Compound; Symmetry; Functional; Remark; Result
yttrium bismuth oxide (YBiO₃); #15; ML-r2SCAN+rVV10; -; G 37.2 GPa
Lu₀.₉Ta₀.₁O₁.₆ in contact with GaN; -; ML-r2SCAN with hybrid band edges; "a learned potential made the glass; this method failed a lab check"; CBO (Lu₀.₉Ta₀.₁O₁.₆ − GaN) 1.52 eV